# ML estimates (not simulated directly)

SrSmGe in #62 by ML-r2SCAN meta-GGA => imaginary dielectric function ε2 (interband only) at 0.75 eV 13.9
V4SrO8 in #189, for T = 300 K by ML-r²SCAN+rVV10 => median group velocity of heat-carrying phonons 3.44 km s⁻¹
Ca3Ge2B6O16 in P-1, at 300 K by ML-r2SCAN meta-GGA => phonon frequency below which 90% of the heat is carried 215 cm⁻¹
Hg12GaAl2Nb4Ta6 in #2 by ML-r2SCAN meta-GGA => unscreened Drude plasma energy 3.26 eV